Crystal & Symmetry & Case & Functional & γ$_{surf}$ [J/m2] \\
\hline
HfZr3Nb2V2 & R3m & (10-17) surface & ML-DFT-r2SCAN & 1.87 \\
monoclinic La$_2$CoBiO$_6$ (011) & P2$_1$/c & - & ML-DFT-r2SCAN & 0.82 \\
tetragonal Co$_2$Ni$_9$Ga (101) & P4/mmm & - & ML-DFT-r2SCAN & 2.38 \\
tetragonal NaLa$_4$Sn$_2$ (110) & P4$_2$/mnm & - & ML-DFT-r2SCAN & 0.71 \\